Estimates for ideal, clean interfaces

Formula; Theory; Remark; Result
rhombohedral MoS2(0001) on top of SnF3(111); ML-predicted r2SCAN+rVV10; -; work of separation (WoS) 0.2 J/m^2
PtIn2(111) on top of LaPd3(111); ML-predicted r2SCAN+rVV10; -; work of separation (WoS) 1.9 J/m^2
Re(0001) on top of ZnSe(111)B; ML-predicted r2SCAN+rVV10; this method failed a lab check: work of separation; work of separation (WoS) 1.9 J/m^2
NbB(010) on top of Al(100); ML-predicted r2SCAN+rVV10; -; work of separation (WoS) 3.7 J/m^2
CuGaSe2(110) on top of CaHBr(001); ML-predicted r2SCAN+rVV10; -; work of separation (WoS) 0.2 J/m^2
PrHg(100) on top of cubic HfO2(110); ML-predicted r2SCAN+rVV10; this method failed a lab check: work of separation; work of separation (WoS) 1.7 J/m^2
Fm-3m Yb(111) on P42/nmc Nb4O5(201); ML-predicted r2SCAN+rVV10; -; work of separation (WoS) 1.7 J/m^2
Nb4N5(001) on top of W5Si3(100); ML-predicted r2SCAN+rVV10; -; work of separation (WoS) 2.5 J/m^2
P63/mmc Pt2Si3(0001) on Pnma PdSi(111); ML-predicted r2SCAN+rVV10; -; work of separation (WoS) 2.5 J/m^2
Zr(0001)/rutile-structured MgF2(101) interface; ML-predicted r2SCAN+rVV10; this method failed a lab check: a work of adhesion's change between two substrates; interfacial cleavage energy 1.2 J/m^2
SrHfO3(001) on top of BaPbO3(001); ML-predicted r2SCAN+rVV10; -; work of separation (WoS) 2.8 J/m^2
AgMg(110)/Pt-terminated delafossite-structured PtCoO2(0001) interface; ML-predicted r2SCAN+rVV10; this method has passed no lab check, and failed one on pairs that react; interfacial cleavage energy 4.3 J/m^2